Be₆TiGe₂NO₁₄ (P1̄) | ML-r²SCAN | estimated band gap: 1.61 eV
Ti5TaNb2 (Cm) | ML-r²SCAN | estimated band gap: 0.00 eV
Cu₄KS₄ (C2/c) | ML-r²SCAN | estimated band gap: 0.00 eV
Mo₂BaK₂O₈ (R3m) | ML-r2SCAN+rVV10 | estimated band gap: 4.87 eV